Values estimated by a neural network for known or invented materials.

Compound	Method	Remark	Unrelaxed work of separation [J/m²]
crystalline MoTi gate electrode on a-HfSiO4, with 7 interfacial O atoms per nm²	ML-DFT-r2SCAN	a learned potential made the glass	1.96
HfMo gate electrode on a-ZrO2	ML-DFT-r2SCAN	a learned potential made the glass	4.00
AuW on amorphous ZrO2	ML-DFT-r2SCAN	a learned potential made the glass	1.12
BaCr on amorphous HfO2	ML-DFT-r2SCAN	a learned potential made the glass	2.43